# Properties predicted by machine learning

When orthorhombic Zn2GeS4 (Pnma) is calculated with ML-PBE0, the ε∞ is 5.00. When the (112) surface of tetragonal Ca2Ni3AlP4 (P-4m2) is calculated with ML-DFT-r2SCAN, the electron work function is 4.04 eV. We ran ML-DFT-r2SCAN on Y3HfH3O8 (P63/m) and found that its heat of formation is -2.96 eV per atom. When a Sn3Al/a-Al2O3 stack is calculated with ML-DFT-r2SCAN (remark: a learned potential made the glass), the work of separation with slabs frozen at the interface geometry is 0.78 J/m2. When monoclinic Ca2MgN2 (P21/c) is calculated with ML-DFT-HSE06, the ε∞ is 5.19. When the (21-31) surface of hexagonal Fr2Si4O9 (P63/m) (from the bulk band edges) is calculated with ML-DFT-HSE06, the ionization potential is 7.26 eV. When the (111) surface of tetragonal Co2ZnGe (P4/mmm) is calculated with ML-DFT-r2SCAN, the surface energy per unit area is 1.46 J/m2. We ran ML-DFT-r2SCAN on Ir3Rh on amorphous ZrO2 (remark: a learned potential made the glass) and found that its work of separation with slabs frozen at the interface geometry is 1.84 J/m2. When gallium antimonide/In0.4375Ga0.5625As0.125Sb0.875 on GaSb(001) is calculated with ML-HSE06 with spin–orbit coupling (remark: this method failed a lab check), the Ec(In0.4375Ga0.5625As0.125Sb0.875) - Ec(GaSb) is -0.26 eV. When the TmTl (110)/cobalt triantimonide (110) interface is calculated with ML-r2SCAN+rVV10 (remark: this method failed a lab check), the W_sep is 2.09 J/m2. When Al0.625Ga0.375As0.125Sb0.875/Al0.9375In0.0625Sb on InP(001) is calculated with ML-HSE06 with spin–orbit coupling (remark: this method failed a lab check), the Ev(Al0.625Ga0.375As0.125Sb0.875) - Ev(In0.0625Al0.9375Sb) is 0.03 eV. We ran ML-r2SCAN+rVV10 with HSE06 band edges on tin tungstate (100) deposited on monoclinic gallium oxide (100) and found that its Ev(SnWO4) - Ev(Ga2O3) is 1.65 eV.